crystal; symmetry; system; method; remark; result
CsLiCdTe₂; I4̄m2, tetragonal; -; ML-r2SCAN and r2SCAN+rVV10; -; electronic polarisability 24.6 Å³ per formula unit
Hg3TeS2; C2; Hg on S's site, in the growth that favours it most; ML-r2SCAN+rVV10 with HSE06 band edges; further charges may be stable; formation energy with Fermi level at valence band top (charge +2) -0.57 eV
Zn₂FeGdAl₂O₈; P222₁, orthorhombic; -; ML-r2SCAN+U; -; largest atomic moment 6.8 μB
tetragonal InGaAs₂(112) [zincblende (110)] deposited on cubic La₂O₃(110); -; -; ML-r2SCAN+rVV10; -; interface dipole 2.54 eV